Properties predicted by machine learning for possibly hypothetical materials (not simulated directly):

When the neutral Ag vacancy in Ag8ZrS6 (R-3) (Ag-rich chemical potentials) is calculated with ML-r²SCAN+rVV10, the defect formation energy is 0.50 eV.

When the neutral F vacancy in CaIrF6 (Fm-3m) (F-rich chemical potentials) is calculated with ML-r²SCAN, the defect formation energy is 4.15 eV.

We ran ML-r²SCAN+rVV10 on the neutral Cs vacancy in CsLaSnSe3 (Cm) (Cs-rich chemical potentials) and found that its defect formation energy is 3.43 eV.

When the neutral Sc vacancy in ScAuGe (P-62m) (Sc-rich chemical potentials) is calculated with ML-r²SCAN, the defect formation energy is 3.00 eV.

We ran ML-r²SCAN on the neutral Tc vacancy in Ti4Tc2O (P2/m) (Tc-rich chemical potentials) and found that its defect formation energy is 2.81 eV.

When a neutral Sr vacancy in SrNi3Ge2 (P63/mmc) (Sr-rich) is calculated with ML-r²SCAN, the defect formation energy is 3.11 eV.

We ran ML-r²SCAN+rVV10 on the neutral O vacancy in Li7BiGa4O12 (Pmn21) (O-rich chemical potentials) and found that its defect formation energy is 1.92 eV.

When the neutral Ge vacancy in barium orthogermanate (P21/c) (Ge-rich chemical potentials) is calculated with ML-r²SCAN, the defect formation energy is 8.52 eV.

When the neutral O vacancy in ScGaO2 (R-3m) (O-rich chemical potentials) is calculated with ML-r²SCAN, the defect formation energy is 5.57 eV.

We ran ML-r²SCAN+rVV10 on a neutral Mn vacancy in SrMn2As2 (P-3m1) (Mn-rich) and found that its defect formation energy is 1.74 eV.

We ran ML-r²SCAN on the neutral Ni vacancy in NiPd4Al (Cmmm) (Ni-rich chemical potentials) and found that its defect formation energy is 1.03 eV.

When the neutral N vacancy in Ba3GaN3 (P63/m) (N-rich chemical potentials) is calculated with ML-r²SCAN, the defect formation energy is 0.83 eV.

We ran ML-r²SCAN on the neutral Zr vacancy in Zr5Sn3 (P63/mcm) (Zr-rich chemical potentials) and found that its defect formation energy is 2.11 eV.

When the neutral Hg vacancy in Pd16Hg8Al16Se39 (P1) (Hg-rich chemical potentials) is calculated with ML-r²SCAN+rVV10, the defect formation energy is 0.38 eV.

When the neutral N vacancy in Hg3SiCN3 (Pm) (N-rich chemical potentials) is calculated with ML-r²SCAN, the defect formation energy is 2.09 eV.

When the neutral N vacancy in Zr3TaN4 (Pm-3m) (N-rich chemical potentials) is calculated with ML-r²SCANh, the defect formation energy is 2.24 eV.